hexagonal MoTe₂(0001) on tetragonal AgAlSe₂(103)
functional: ML-r2SCAN+rVV10
remark: this method failed a lab check
interface separation energy: 0.23 J m⁻²

Al3Sn2P2 in P-6m2
functional: ML-r²SCAN
estimated energy gap: 0.00 eV

junction between In₀.₅₆₂₅Al₀.₃₁₂₅Ga₀.₁₂₅P and GaAs₁₋ₓPₓ (x = 0.375) (substrate: GaP(001))
functional: ML-HSE06 + spin-orbit coupling
remark: this method failed a lab check
conduction-band offset (second layer minus the first layer): 0.31 eV

rock-salt LuN(100) on cubic PbS(100)
functional: ML-r2SCAN+rVV10
remark: this method failed a lab check
interface separation energy: 0.82 J m⁻²

trigonal Ba1 O2 Se2 Sr1 Zn2 in P3m1, As-on-Se substitution (As_Se), growth conditions most conducive to defect formation
functional: ML-r2SCAN with HSE06 band edges
remark: further charges may be stable
formation energy (EF = Eg/2): 0.77 eV

tetragonal Co2 Pm1 Si2 in I4/mmm
functional: ML-r²SCAN
formation energy from the elements: -0.74 eV/atom

amorphous Si9Se91
functional: ML-r2SCAN+D3
remark: a learned potential made the glass
estimated Eg excluding tail states: 1.74 eV

Au(Pb) alloy at 550 K
functional: ML-r²SCAN
intergranular segregation free energy: -0.48 eV